# Learned estimates of DFT results for real and hypothetical materials

ML-r²SCAN gives Ga7Ti4Ge6 (#229) an Im(ε) at 633 nm of 31.6.
ML-r2SCAN+rVV10 predicts that Bi8Pt3Co (#10) has a N(EF) of 0.323 per eV per atom.
ML-r2SCAN+rVV10 gives GaGeAsTe (#156) a shear-wave speed cs of 1.97 km/s.
ML-r2SCAN+rVV10 predicts that In2Na3RbTe5 (#1) (300 K) has an anharmonic phonon line width in % of frequency (heat-capacity-weighted average) of 6.33.